Machine-learning estimates for materials that may not exist (not simulated directly).

* BiNiRhO6 in P42nm: ML-r²SCAN+U (remark: without LO-TO splitting) top zone-centre optical mode 685 1/cm
* monoclinic Pd$_{2}$Bi$_{8}$K$_{2}$Se$_{13}$S$_{3}$ in C2/m: ML-r2SCAN (remark: without LO-TO splitting) top zone-centre optical mode 290 1/cm
* CsLi3H7OsPb in Pmma: ML-r2SCAN (remark: without LO-TO splitting) top zone-centre optical mode 2044 1/cm
* cubic TaFeSr$_{2}$O$_{6}$ in Fm-3m: ML-r²SCAN+U (remark: without LO-TO splitting) top zone-centre optical mode 867 1/cm
* cubic TlLa$_{3}$N in Pm-3m: ML-r2SCAN (remark: without LO-TO splitting) top zone-centre optical mode 296 1/cm
* Ba3Hf2Se6 in I4/mmm: ML-r²SCAN+rVV10 (remark: without LO-TO splitting) top zone-centre optical mode 240 1/cm
* monoclinic CrBr$_{3}$: ML-r²SCAN+U+rVV10 (remark: without LO-TO splitting) top zone-centre optical mode 294 1/cm
* tetragonal In$_{2}$CuPSe$_{2}$ in I-4m2: ML-r2SCAN (remark: without LO-TO splitting) top zone-centre optical mode 310 1/cm
* monoclinic Pb$_{3}$Mg$_{3}$WO$_{14}$As$_{2}$ in C2/m: ML-r2SCAN (remark: without LO-TO splitting) top zone-centre optical mode 927 1/cm
* Eu2BN2Br in R-3m: ML-PBEsol+U (remark: without LO-TO splitting) top zone-centre optical mode 1688 1/cm
* monoclinic NaTiO$_{5}$As in P2$_{1}$/c: ML-r2SCAN (remark: without LO-TO splitting) top zone-centre optical mode 957 1/cm
* CaIr in Cmcm: ML-r2SCAN (remark: without LO-TO splitting) top zone-centre optical mode 244 1/cm
* tetragonal VBi$_{2}$AgO$_{6}$ in I4/mmm: ML-r2SCAN (remark: without LO-TO splitting) top zone-centre optical mode 828 1/cm
* tetragonal BiAsO$_{4}$ in P4/mmm: ML-r2SCAN (remark: without LO-TO splitting) top zone-centre optical mode 775 1/cm
* cubic PoO$_{2}$ in Fm-3m: ML-r2SCAN (remark: without LO-TO splitting) top zone-centre optical mode 413 1/cm
* monoclinic Pt$_{4}$Cs$_{2}$Se$_{3}$S$_{3}$ in P2/m: ML-r2SCAN (remark: without LO-TO splitting) top zone-centre optical mode 349 1/cm
* cubic MgRuFeRh in F-43m: ML-r2SCAN (remark: without LO-TO splitting) top zone-centre optical mode 293 1/cm
* monoclinic Ga$_{4}$CaSrO$_{8}$ in Cc: ML-r2SCAN (remark: without LO-TO splitting) top zone-centre optical mode 794 1/cm
* hexagonal CoNiTe$_{8}$MoW in P-6m2: ML-r2SCAN (remark: without LO-TO splitting) top zone-centre optical mode 274 1/cm
* monoclinic TlF$_{3}$ in C2: ML-r2SCAN (remark: without LO-TO splitting) top zone-centre optical mode 500 1/cm
* H8C12BrClO in P21/m: ML-r²SCAN+rVV10 (remark: without LO-TO splitting) top zone-centre optical mode 3234 1/cm
* trigonal Au$_{3}$LuO$_{6}$ in P-3m1: ML-r2SCAN (remark: without LO-TO splitting) top zone-centre optical mode 706 1/cm
* TiPdSn in P-4m2: ML-HSEsol (remark: without LO-TO splitting) top zone-centre optical mode 238 1/cm
* monoclinic Zn$_{3}$Ba$_{14}$GeN$_{5}$ in C2/m: ML-r2SCAN (remark: without LO-TO splitting) top zone-centre optical mode 408 1/cm